According to ML-DFT (r2SCAN), NiYCa in Cmcm has a ħω_p of 3.3 eV.
At the ML-DFT (r2SCAN) level, YRh4Ag in F-43m shows a ħω_p of 4.7 eV.
According to ML-DFT (r2SCAN), Y7Te in Cmcm has a ħω_p of 1.6 eV.
At the ML-DFT (r2SCAN) level, Rh2TaB2 in P31 shows a ħω_p of 2.4 eV.
According to ML-DFT (r2SCAN), Au6Sn3Ni2Zn18Mn5 in Immm has a ħω_p of 3.6 eV.
At the ML-r2SCAN, from the Fermi surface level, Ta5Al2H3 in R-3m shows an average unscreened plasma frequency of 4.0 eV.
At the ML-DFT (r2SCAN) level, MgAu8Al2 in C2/m shows a ħω_p of 6.2 eV.
At the ML-DFT (r2SCAN) level, Au4Pd6AgFe in P1 shows a ħω_p of 4.6 eV.
According to ML-DFT (r2SCAN), Hf3SrN4 in P63/mmc has an intraband plasma energy at the r2SCAN level of 4.9 eV.
At the ML-DFT (r2SCAN) level, ScMg3Si4 in Pmm2 shows a ħω_p of 4.0 eV.
According to ML-DFT (r2SCAN), Rh7Pt in Fm-3m has a ħω_p of 8.8 eV.
According to ML-DFT (r2SCAN), Fe5Zr3P4 in Pm has a ħω_p of 1.3 eV.
According to ML-DFT (r2SCAN), ZrLiAs in P4/nmm has a ħω_p of 3.1 eV.
According to ML-DFT (r2SCAN), AlInTaY3Si4 in Pm has a ħω_p of 2.8 eV.
According to ML-DFT (r2SCAN), Cr2Fe4Mo3Pt27 in P4/mmm has a ħω_p of 2.9 eV.
At the ML-DFT (r2SCAN) level, Mg3PdGa in Pmmn shows a ħω_p of 5.8 eV.
According to ML-r2SCAN+rVV10, MgCuBaSb2 in I-4m2 has a ħω_p of 3.2 eV.
At the ML-DFT (r2SCAN) level, Be3Mo3N in Fd-3m shows a ħω_p of 2.8 eV.
At the ML-DFT (r2SCAN) level, Ir2NiCo2 in C2/m shows a ħω_p of 4.4 eV.
At the ML-DFT (r2SCAN) level, YAl2ZnSi2Ru5 in P2/m shows a ħω_p of 3.7 eV.
According to ML-r2SCAN+rVV10, AuTi3Sb5 in P21/m has a ħω_p of 2.6 eV.
At the ML-DFT (r2SCAN) level, GaMnIr2 in Fm-3m shows a ħω_p of 4.0 eV.
At the ML-DFT (r2SCAN) level, Hf2YRa3O9 in P-3m1 shows a ħω_p of 1.3 eV.
At the ML-DFT (r2SCAN) level, LaPdSi2 in R-3m shows a ħω_p of 3.9 eV.